| formula | theory | remark | result |
|---|---|---|---|
| melt-quenched amorphous Ga₁₁Si₁₉Se₇₀ (at.%) | ML-DFT (r2SCAN) | a learned potential made the glass | static relative permittivity 7.5 |
| interface between Ni₂In and AlGaN₂ (000-1) | ML-DFT (r2SCAN) | - | interfacial energy 1.52 J/m2 |